At the ML-r²SCAN+rVV10 with HSE06 band edges level, a gold interstitial in triclinic C$_{12}$H$_{16}$AuS$_8$ (#1) (at the allowed chemical potentials that minimize its formation energy) (remark: further charges may be stable) shows a defect formation energy at mid-gap of 1.19 eV.

According to ML-r²SCAN+rVV10, the (10-10) surface of ReSbI (P63mc) has a valence band maximum below the vacuum level of 4.77 eV.

At the ML-r2SCAN level, InBi on ZnTe(001) shows a γ$_{int}$ of 0.29 J m-2.

According to ML-r2SCAN, monoclinic ThTlGe$_4$Ir$_2$Rh$_2$ (#3) has a resistivity ρ at 300 K of 45.2 micro-ohm cm.

At the ML-r²SCAN with HSE06's shift level, amorphous Ge59Al41 oxide (remark: a learned potential made the glass; this method failed a lab check) shows a predicted E$_g$ (Tauc) of 4.48 eV.

According to ML-r²SCAN+rVV10, hexagonal Sr$_3$SiN (#194) has a K$_0$ of 39.7 GPa.

According to ML-r²SCAN with HSE06 band edges, an oxygen interstitial in orthorhombic Zn$_2$SiO$_4$ (#62) (at the allowed chemical potentials that minimize its formation energy) (remark: further charges may be stable) has a defect formation energy at mid-gap of 3.22 eV.

According to ML-r²SCAN+rVV10 with HSE06 band edges, diplatinum silicide (112) on a nickel oxide (100) substrate (remark: this method failed a lab check) has an E$_c$ − E$_F$ at the interface of 2.97 eV.

At the ML-r²SCAN+rVV10 level, (SiO$_2$)$_{0.806}$(ZrO$_2$)$_{0.118}$(B$_2$O$_3$)$_{0.048}$(P$_2$O$_5$)$_{0.027}$ glass (remark: a learned potential made the glass) shows a mass per unit volume of 2.47 g cm⁻³.

At the ML-r²SCAN+rVV10 with HSE06 band edges level, Fm-3m Au(111) on I-42d ZnSiAs2(110) (remark: this method failed a lab check) shows an E$_c$ − E$_F$ at the interface of 1.09 eV.

At the ML-r2SCAN level, the (010) surface of Sr4FeGa3O10 (P21/c) shows a valence band maximum below the vacuum level of 4.48 eV.

At the ML-r²SCAN+rVV10 with HSE06 band edges level, Pd(001) on MgF2(110) (rutile structure) shows an E$_c$ − E$_F$ at the interface of 3.41 eV.

According to ML-r²SCAN+U, orthorhombic MnS$_2$H (#62) (remark: without LO-TO splitting) has an ω$_{max}$(Γ) of 2189 cm-1.

At the ML-r²SCAN with HSE06 band edges level, Cr on Hf's site in HfTa2O7 (Cm) (remark: further charges may be stable) shows an E(+/0) - E$_{VBM}$ of 1.33 eV.

According to ML-r²SCAN+rVV10, (SiO$_2$)$_{0.777}$(PbO)$_{0.16}$(Al$_2$O$_3$)$_{0.064}$ glass (remark: a learned potential made the glass) has a ΔE$_f$ of -2.83 eV atom⁻¹.

At the ML-r2SCAN level, the In_Ga + Ga_In antisite pair in monoclinic InGaO$_3$ (#12) (charge: 0) shows a formation energy of a pair of neighbouring anti-site defects of 0.36 eV.

At the ML-r²SCAN, quasi-harmonic to first order level, orthorhombic SrTi$_2$Sn$_2$PIr$_5$ (#43) shows an α$_V$/3 at 300 K (r2SCAN) of 8.3 10⁻⁶/K.

At the ML-HSE06 level, Fr3Tl2Br9 (P-3m1) shows a predicted VBM–CBM gap of 1.26 eV.

At the ML-r2SCAN level, the (310) facet of orthorhombic Y$_2$MnBBi (#65) shows a vacuum work function of 3.46 eV.

According to ML-r²SCAN+rVV10 with HSE06 band edges, monolayer ZrS3 on Mg(0001) (remark: this method failed a lab check) has an E$_c$ − E$_F$ at the interface of 0.01 eV.

According to ML-r2SCAN, amorphous B78Ca12Al10 oxynitride with 59% N (remark: a learned potential made the glass) has a static dielectric constant ε$_0$ of 6.78.

At the ML-r²SCAN+rVV10 with HSE06 band edges level, the lead(111)–WSi$_2$N$_4$ monolayer interface (remark: this method failed a lab check) shows an E$_c$ − E$_F$ at the interface of 0.64 eV.

At the ML-r2SCAN level, Zn2CaSe3 (Cc) (remark: without LO-TO splitting) shows an ω$_{max}$(Γ) of 247 cm-1.

According to ML-r²SCAN+rVV10, the (010) facet of orthorhombic Ga$_2$Rh$_5$La (#38) has an E$_{surf}$ of 1.91 J m-2.

According to ML-r²SCAN with HSE06's shift, Ga$_7$Ge$_{12}$Sb$_{21}$Te$_{60}$ glass (at.%) (remark: a learned potential made the glass; this method failed a lab check) has a predicted E$_g$ (Tauc) of 0.66 eV.

At the ML-r²SCAN+U level, NiOsF6 (R-3) (at 300 K) shows a lattice thermal conductivity κ$_l$ in the absence of isotopic disorder of 7.2 W/m·K.

At the ML model of a dielectric-dependent hybrid + SOC level, a β-(Al$_x$Ga$_{1-x}$)$_2$O$_3$ (x = 0.75)/β-(In$_x$Ga$_{1-x}$)$_2$O$_3$ (x = 0.25) heterostructure, pseudomorphic on β-In$_{0.25}$Ga$_{1.75}$O$_3$(001) (remark: this method failed a lab check) shows a valence band offset of β-Al$_{1.5}$Ga$_{0.5}$O$_3$ with respect to β-In$_{0.5}$Ga$_{1.5}$O$_3$ of -0.32 eV.

At the ML-r2SCAN level, hexagonal Pt$_9$Mn$_7$Sc$_5$Zr$_3$ (#194) shows a plasma frequency of 1.81 eV.

At the ML-r2SCAN level, the (100) facet of orthorhombic Pt$_8$Sr$_2$P (#38) shows a vacuum work function of 4.09 eV.

At the ML model of the study of adsorption in HSE06 (starting from r²SCAN's structures) level, the (10-10) surface of VS2 (P63mc) shows a CO adsorption energy (HSE06) of -0.56 eV.

At the ML-r²SCAN with HSE06 band edges level, Zr$_2$Ni on an aluminum nitride (000$\bar{1}$) substrate (remark: this method failed a lab check) shows an E$_c$ − E$_F$ at the interface of 1.49 eV.

According to ML-r2SCAN, the (01$\bar{1}$) facet of triclinic Li$_2$Tl$_5$Ag$_3$Ge$_2$Hg$_2$S$_{14}$ (#2) has an E$_{surf}$ of 0.22 J m-2.